Surrogate-model predictions

## ScS(100) (Fm-3m) with a Mo<sub>2</sub>N(100) (I4<sub>1</sub>/amd) overlayer
ML-r2SCAN+rVV10 results
work per unit area to separate the interface into two free surfaces: 1.7 J/m^2